A fitted model's guesses for real and hypothetical materials (not calculations)

ML-r²SCAN+rVV10 run on amorphous 52Y2O3-48In2O3 (mol%) (remark: a learned potential made the glass) finished: Young's modulus = 108 GPa
ML-PBEsol run on ErRh2Pt (001) (P4/mmm) finished: work function = 4.58 eV
ML-r²SCAN run on HfTi3Ir4Cu4 (C2/m) finished: bulk modulus = 209 GPa
ML-r²SCAN run on Ba2NbP3 (P-1), (-112) surface, from the bulk band edges finished: ionization energy = 3.64 eV